Estimates from a network trained on simulations (not simulated directly).

ML-r²SCAN gives amorphous Zr44S42La14 oxide (remark: a learned potential made the glass) a static k value of 12.9. ML-r²SCAN gives amorphous Nb0.73Si0.27O1.16N0.8 (remark: a learned potential made the glass) a static k value of 21.6. ML-r²SCAN gives amorphous Mg49N51 at 2.482 g/cm³ (remark: a learned potential made the glass) a static k value of 12.2. ML-r²SCAN predicts that amorphous Y60Si25Ta15 oxide (remark: a learned potential made the glass) has a static k value of 15.0. ML-r²SCAN predicts that amorphous TiO2–Ta2O5–WO3–BaO (65.5 mol% TiO2, 17 mol% Ta2O5, 11.7 mol% WO3, 5.8 mol% BaO) (remark: a learned potential made the glass) has a static k value of 23.3. ML-r²SCAN gives amorphous Ti68Al32 oxide (remark: a learned potential made the glass) a static k value of 22.0. ML-r²SCAN gives amorphous WO3–Y2O3 (88.9 mol% WO3, 11.1 mol% Y2O3) (remark: a learned potential made the glass) a static k value of 10.6. ML-r²SCAN predicts that amorphous In2O3-SnO2-Ga2O3 (molar ratio 30.5:58.2:11.3) (remark: a learned potential made the glass) has a static k value of 15.0. ML-r²SCAN predicts that amorphous HfO2–Ga2O3–TiO2–B2O3 (54.2 mol% HfO2, 12 mol% Ga2O3, 25.3 mol% TiO2, 8.4 mol% B2O3) (remark: a learned potential made the glass) has a static k value of 16.6. ML-r²SCAN predicts that amorphous Al56Hf35Ta9 oxide (remark: a learned potential made the glass) has a static k value of 13.3. ML-r²SCAN gives amorphous Nb40Ni37La16Si7 oxide (remark: a learned potential made the glass) a static k value of 18.7. ML-r²SCAN gives amorphous Si0.52Bi0.26La0.22O1.01N0.5 (remark: a learned potential made the glass) a static k value of 15.9. ML-r²SCAN predicts that amorphous Ge32Sb18S44Se6 (remark: a learned potential made the glass) has a static k value of 17.5. ML-r²SCAN gives amorphous GeO2–ZrO2 (77 mol% GeO2, 23 mol% ZrO2) (remark: a learned potential made the glass) a static k value of 8.5. ML-r²SCAN predicts that amorphous Sb21B24Se55 (at.%) (remark: a learned potential made the glass) has a static k value of 13.9. ML-r²SCAN gives amorphous Ta53Bi41Sb6 oxide (remark: a learned potential made the glass) a static k value of 23.7. ML-r²SCAN gives amorphous Si63Cu15Y14B8 oxynitride with 20% N (remark: a learned potential made the glass) a static k value of 7.5. ML-r²SCAN predicts that amorphous Sb34In9Se57 (remark: a learned potential made the glass) has a static k value of 30.3. ML-r²SCAN predicts that amorphous Al2O3–ZrO2–CaO (51.5 mol% Al2O3, 27.3 mol% ZrO2, 21.2 mol% CaO) (remark: a learned potential made the glass) has a static k value of 11.5. ML-r²SCAN gives amorphous ZnO-SnO2-In2O3 (molar ratio 44.4:44.4:11.1) (remark: a learned potential made the glass) a static k value of 15.0. ML-r²SCAN gives amorphous Hf43S31Te26 (remark: a learned potential made the glass) a static k value of 19.6. ML-r²SCAN predicts that amorphous Ge34As6Te60 (at.%) (remark: a learned potential made the glass) has a static k value of 26.9. ML-r²SCAN predicts that amorphous Ga2O3-In2O3-SnO2 (molar ratio 43.6:38.2:18.2) (remark: a learned potential made the glass) has a static k value of 14.0. ML-r²SCAN gives amorphous Nb60Te30La10 oxynitride with 50% N (remark: a learned potential made the glass) a static k value of 29.0.